Predictions of a model fitted to DFT for materials that may not exist (not first-principles results)

Compound  Symmetry  Method  Resistivity times mean free path [×10⁻¹⁶ Ω m²]
Ga$_{4}$Ir$_{3}$RhSr$_{2}$  P-4m2, tetragonal  ML-r²SCAN  21.3
SrZn11  I41/amd  ML-r²SCAN  25.4
Pt$_{4}$Ge$_{2}$Sb$_{3}$  P-1, triclinic  ML-r²SCAN  20.3
Pa2W3Si4  P21/c  ML-r²SCAN  22.9
BiInBe$_{2}$  Cmcm, orthorhombic  ML-r²SCAN  18.3
SrVCu10Sb2Pd10  Pmmm  ML-r²SCAN  24.4
Ca$_{4}$Pd$_{2}$GaZn  No. 187  ML-r²SCAN  16.1
AuPt$_{5}$Y$_{6}$  Im-3m, cubic  ML-r²SCAN  10.5